EuAgSb (10-11) (P63/mmc)
functional: ML-r2SCAN+rVV10
E_surf: 0.94 J m⁻²

Sc5Si3/Si (110), with Bi segregated at the interface
functional: ML-r2SCAN
areal energy density of the interface: 0.82 J m⁻²